Zr5Al3C(0001) [P63/mcm]/barium telluride (100) [Fm-3m] interface
functional: ML-r²SCAN+rVV10 with HSE06 band edges
remark: this method failed a lab check
electron barrier: 0.24 eV